{"compound": "Pd (111) in contact with lithium metasilicate-type Li2SiO3 (100)", "method": "ML-r2SCAN+rVV10", "remark": "this method failed a lab check", "work of separation [J/m²]": 0.65}
{"compound": "Ag (111) in contact with orthorhombic perovskite-type SrSnO3 (001)", "method": "ML-r2SCAN+rVV10", "remark": "this method failed a lab check", "work of separation [J/m²]": 1.03}
{"compound": "Ir (111) in contact with ζ-Fe2N-type Mo2C (101)", "method": "ML-r2SCAN+rVV10", "remark": "this method failed a lab check", "work of separation [J/m²]": 4.45}
{"compound": "Pd(001) on AlN(11−20) (wurtzite structure)", "method": "ML-r2SCAN+rVV10", "remark": "this method failed a lab check", "work of separation [J/m²]": 2.34}
{"compound": "Al (001) in contact with Ta-terminated CuAl2-type Ta2B (001)", "method": "ML-r2SCAN+rVV10", "remark": "this method failed a lab check", "work of separation [J/m²]": 4.00}
{"compound": "Sb (0001) in contact with Al2O3 (0001) (corundum type)", "method": "ML-r2SCAN+rVV10", "remark": "this method failed a lab check", "work of separation [J/m²]": 0.42}
{"compound": "Cu3Au (111) in contact with Al-terminated 312 MAX-type Ti3AlC2 (0001)", "method": "ML-r2SCAN+rVV10", "remark": "this method failed a lab check", "work of separation [J/m²]": 3.10}
{"compound": "La(001) on ZrO2(111) (baddeleyite structure)", "method": "ML-r2SCAN+rVV10", "remark": "this method failed a lab check", "work of separation [J/m²]": 1.56}
{"compound": "Ag (111) in contact with bixbyite-type Y2O3 (110)", "method": "ML-r2SCAN+rVV10", "remark": "this method failed a lab check", "work of separation [J/m²]": 0.88}
{"compound": "Ti(0001) on C-ended WC(0001) (tungsten carbide structure)", "method": "ML-r2SCAN+rVV10", "remark": "this method failed a lab check", "work of separation [J/m²]": 6.59}
{"compound": "Ni (001) in contact with orthorhombic perovskite-type YAlO3 (010)", "method": "ML-r2SCAN+rVV10", "remark": "this method failed a lab check", "work of separation [J/m²]": 2.36}
{"compound": "Rh (111) in contact with lithiophosphate-type Li3PO4 (010)", "method": "ML-r2SCAN+rVV10", "remark": "this method failed a lab check", "work of separation [J/m²]": 0.77}
{"compound": "Cd (0001) in contact with Zr-terminated 211 MAX-type Zr2SnC (0001)", "method": "ML-r2SCAN+rVV10", "remark": "this method failed a lab check", "work of separation [J/m²]": 2.85}
{"compound": "Na (110) in contact with Ti-terminated 312 MAX-type Ti3AlC2 (0001)", "method": "ML-r2SCAN+rVV10", "remark": "this method failed a lab check", "work of separation [J/m²]": 1.39}
{"compound": "Pb (111) in contact with orthorhombic perovskite-type CaTiO3 (001)", "method": "ML-r2SCAN+rVV10", "remark": "this method failed a lab check", "work of separation [J/m²]": 0.48}
{"compound": "Pd (111) in contact with CuAl2-type Ta2Si (101)", "method": "ML-r2SCAN+rVV10", "remark": "this method failed a lab check", "work of separation [J/m²]": 4.88}